Estimates for ideal, clean interfaces

We ran ML-estimated r2SCAN+rVV10 on cubic yttrium dihydride (111) on a rhombohedral sodium bismuthate (0001) substrate (remark: this method failed a lab check: work of separation) and found that its ideal work of separation is 5.82 J/m2.
When a zirconium(0001) coating on nickel disilicide (111) is calculated with ML-estimated r2SCAN+rVV10 (remark: this method has passed no lab check, and failed one on pairs that react), the ideal work of separation is 3.66 J/m2.
When fcc lead(111) on a cubic iridium(111) substrate is calculated with ML-estimated r2SCAN+rVV10, the ideal work of separation is 2.96 J/m2.
When rhombohedral Ba2PCl(10-14) on a tetragonal nickel fluoride (100) substrate is calculated with ML-estimated r2SCAN+rVV10, the ideal work of separation is 0.84 J/m2.
When γ′-Cu3Al(100) on a cubic iron rhodium (110) substrate is calculated with ML-estimated r2SCAN+rVV10, the ideal work of separation is 3.65 J/m2.
We ran ML-estimated r2SCAN+rVV10 on Pbcn FeAl3Si2(001) on P4/nmm LaOCl(001) (remark: this method failed a lab check: work of separation) and found that its ideal work of separation is 0.35 J/m2.
When orthorhombic barium chloride (001) on a rhombohedral RbErS2(0001) substrate is calculated with ML-estimated r2SCAN+rVV10, the ideal work of separation is 0.25 J/m2.
When B2 HoMg(110) on a trigonal MgO2H2(0001) substrate is calculated with ML-estimated r2SCAN+rVV10 (remark: this method failed a lab check: work of separation), the ideal work of separation is 0.72 J/m2.
When Sr(001) on PdCoO2(01−12) (delafossite structure) is calculated with ML-estimated r2SCAN+rVV10 (remark: this method has passed no lab check, and failed one on pairs that react), the ideal work of separation is 2.1 J/m2.
When fcc copper(111) on a rhombohedral gallium borate (10-11) substrate is calculated with ML-estimated r2SCAN+rVV10 (remark: this method failed a lab check: work of separation), the ideal work of separation is 0.97 J/m2.
We ran ML-estimated r2SCAN+rVV10 on hexagonal zirconium(10-10) on a trigonal zirconium disulfide (0001) substrate (remark: this method failed a lab check: work of separation) and found that its ideal work of separation is 2.36 J/m2.
When P63/mmc GaSe(0001) on F-43m ZnS(111)A is calculated with ML-estimated r2SCAN+rVV10, the ideal work of separation is 0.23 J/m2.
When cubic indium antimonide (110) on a stannite Cu2CdSnTe4(001) substrate is calculated with ML-estimated r2SCAN+rVV10, the ideal work of separation is 0.37 J/m2.
When α-Pa(110) on a hexagonal YGa2(11-20) substrate is calculated with ML-estimated r2SCAN+rVV10, the ideal work of separation is 2.8 J/m2.
When tetragonal Ta5Ge3(101) on a rhombohedral Ba3As2O8(0001) substrate is calculated with ML-estimated r2SCAN+rVV10 (remark: this method failed a lab check: work of separation), the ideal work of separation is 1.02 J/m2.
When cubic lutetium titanate (100) on a cubic beryllium sulfide (100) substrate is calculated with ML-estimated r2SCAN+rVV10, the ideal work of separation is 1.5 J/m2.
We ran ML-estimated r2SCAN+rVV10 on Fd-3m YIr2(110) on P-62m TaN(10-11) and found that its ideal work of separation is 3.58 J/m2.
When Immm Na2PtO2(011) on Pnma CaTiO3(100) is calculated with ML-estimated r2SCAN+rVV10, the ideal work of separation is 0.98 J/m2.
When fcc rhodium(111) on a tetragonal titanium trialuminide (101) substrate is calculated with ML-estimated r2SCAN+rVV10, the ideal work of separation is 4.91 J/m2.
We ran ML-estimated r2SCAN+rVV10 on monoclinic magnesium metavanadate (10-1) on an orthorhombic germanium monosulfide (100) substrate and found that its ideal work of separation is 0.51 J/m2.
When orthorhombic silver(III) oxide (010) on a rhombohedral MgB9N(10-11) substrate is calculated with ML-estimated r2SCAN+rVV10, the ideal work of separation is 6.74 J/m2.
We ran ML-estimated r2SCAN+rVV10 on R-3m MoB2(01-12) on P-3m1 TiSe2(0001) and found that its ideal work of separation is 1.4 J/m2.
When A-type neodymium oxide (01-11) on a cubic zinc sulfide (111)A substrate is calculated with ML-estimated r2SCAN+rVV10, the ideal work of separation is 1.07 J/m2.
We ran ML-estimated r2SCAN+rVV10 on P6/mmm LaGa2(10-11) on P4/mmm TiAl(101) and found that its ideal work of separation is 2.33 J/m2.